To the reader: each result here is what a machine-learned model estimates the named functional would give, not a calculation or measurement. Some random noise has been added.

Surrogate HSE binding energy (positive if they attract) (between neutral defects) for Au on Si's site next to interstitial Fe in HfSiO4 (I41/amd): 5.6 eV.
In this work, the pairing energy for neutral pair from neutral constituents (> 0 is attractive) for In on Al's site next to interstitial B in wurtzite AlN (P63mc) at the surrogate HSE level is about 1.01 eV.
The table lists the surrogate HSE binding energy of the complex (positive if bound) for neutral pair from neutral constituents for a Bi–vacancy defect pair (Bi_O–V_O) in rutile TiO2 as 2.5 eV.
Next is indium replacing titanium paired with fluorine at an interstitial site in anatase (TiO2), where surrogate HSE puts the pair binding energy (energy cost of separating the pair) for neutral defects at 1.2 eV.
Surrogate HSE Eb for neutral pair from neutral constituents (positive if bound) for v(O)-Fe(Be) in bromellite (BeO): 1.6 eV.
